Approximate values from a learned model for known or invented materials.

[ML-r2SCAN+rVV10] MgCeSr₂S₅ (Cmc2₁): rigidity modulus = 25.9 GPa
[ML-r2SCAN] Au₆Cu₃₄Ca₇S₃ (Pma2): rigidity modulus = 40.0 GPa